compound	symmetry	functional	remark	estimated band gap [eV]
C17H19NO3	P21	ML-HSE06	-	4.42
NaAgCd4Sc2O8	P63/mmc	ML-HSE06	-	2.09
CsLaTi2S4O2	C2/c	ML-HSE06	-	1.89
Na2BiInSe4	P2/m	ML-HSE06	-	1.37
Si4H10O6Zn	C2/c	ML-HSE06	-	6.45
Si2Sn3Ge4O18	Fmmm	ML-HSE06	-	3.62
Ag3TeSe3I	R3m	ML-HSE06	-	1.69
TlCoInF6	P-31c	ML-HSE06	-	4.43
K2MnIrO6	C2	ML-HSE06	-	1.95
Na2Hf3O6(O2)	C2/m	ML-HSE06	-	3.98
N8H7FO2	P21/c	ML-HSE06	-	5.47
Pr4Si2SeSO8	P-1	ML-HSE06	4f levels left out	3.57